Machine-learning estimates for real and hypothetical materials (not calculations):

According to ML-HSEsol, GaRbP2 (Cccm, orthorhombic) has an estimated energy gap of 1.6 eV. According to ML-HSE06, Ga2PtO5 (C2/m, monoclinic) has an estimated energy gap of 3.4 eV. According to ML-DD-r2SCANH, GaGdO3 (Imma, orthorhombic) has an estimated energy gap of 6.3 eV. According to ML-evGW0, WBa2O5 (Pca21, orthorhombic) has an estimated energy gap of 5.2 eV.